Formula, Space group, Case, Functional, Result
ScZnZr2, P4/mmm, (221) surface, ML-DFT-r2SCAN, electron work function 3.53 eV
C₃H₁₀CdNO₇P, No. 9, -, ML-r2SCAN and r2SCAN+rVV10, low-frequency dielectric constant 5.45